| crystal | symmetry | theory | remark | minimum phonon thermal conductivity [W/(m·K)] |
|---|---|---|---|---|
| CaMgSn$_2$ | I4$_1$/amd, tetragonal | ML-r²SCAN | probably metallic, and in good metals electrons carry most of the heat | 0.521 |